Machine-learning estimates (not simulated directly).

When amorphous Ge56Se44 is calculated with ML-HSE06 (remark: a learned potential made the glass), the predicted electronic band gap ignoring tail states is 1.66 eV.
When a-AlSrSiZrOx (Al:Sr:Si:Zr = 70:24:3:3) is calculated with ML-r2SCAN (remark: a learned potential made the glass), the predicted bandgap with tail states is 4.04 eV.
We ran ML-HSE06 on amorphous Si45Sc46Ta9 oxide (remark: a learned potential made the glass) and found that its predicted bandgap with tail states is 5.40 eV.
We ran ML-r2SCAN on amorphous Al40Si37Sc23 oxide (remark: a learned potential made the glass) and found that its predicted bandgap with tail states is 4.28 eV.
When a-Ge–S (26 at.% Ge and 74 at.% S) is calculated with ML-HSE06 (remark: a learned potential made the glass), the predicted electronic band gap ignoring tail states is 3.18 eV.
We ran ML-r2SCAN+D3 on a-Ga–Ge–Sb–S (6 at.% Ga, 11 at.% Ge, 11 at.% Sb and 72 at.% S) (remark: a learned potential made the glass) and found that its predicted electronic band gap ignoring tail states is 1.88 eV.
We ran ML-HSE06 on a-TaSiMgOx (Ta:Si:Mg = 69:24:7) (remark: a learned potential made the glass) and found that its predicted bandgap with tail states is 4.76 eV.
When amorphous Si18Au34Te43Se5 is calculated with ML-HSE06 (remark: a learned potential made the glass), the predicted electronic band gap ignoring tail states is 1.77 eV.
When a-Ga–Sb–Te–Se (15 at.% Ga, 9 at.% Sb, 21 at.% Te and 55 at.% Se) is calculated with ML-r2SCAN+D3 (remark: a learned potential made the glass), the predicted electronic band gap ignoring tail states is 1.11 eV.
When a-Si–Se (11 at.% Si and 89 at.% Se) is calculated with ML-HSE06 (remark: a learned potential made the glass), the predicted electronic band gap ignoring tail states is 2.37 eV.
We ran ML-HSE06 on amorphous Si65Al26La9 oxide (remark: a learned potential made the glass) and found that its predicted bandgap with tail states is 5.70 eV.
When amorphous Ta52La41Sc7 oxide is calculated with ML-HSE06 (remark: a learned potential made the glass), the predicted bandgap with tail states is 4.99 eV.